| Compound | Space group | Functional | Poisson ratio |
|---|---|---|---|
| LaZr3Al13Co2Ni6 | P3m1 | ML-r²SCAN | 0.243 |
| Ti2VRh5 | Pbam | ML-r²SCAN | 0.343 |
| K4LuGa2BiSO9 | P21/m | ML-r²SCAN | 0.279 |
| NiIn2S4 | P1 | ML-r²SCAN+rVV10 | 0.306 |
| Be2CdTe2S | I4mm | ML-r²SCAN+rVV10 | 0.279 |
| In6N5Ag | Immm | ML-r²SCAN | 0.308 |
| K4CdBr6 | R-3c | ML-r²SCAN+rVV10 | 0.266 |
| GdCo3BiP2 | Pmmm | ML-r²SCAN | 0.276 |
| CuMoPd2PtO7 | Cmmm | ML-r²SCAN | 0.382 |
| K2NaVO4 | C2/m | ML-r²SCAN | 0.302 |
| Y3PtIn3Sn2 | P-62m | ML-r²SCAN | 0.335 |
| Hf6CN2 | P-31m | ML-r²SCAN | 0.311 |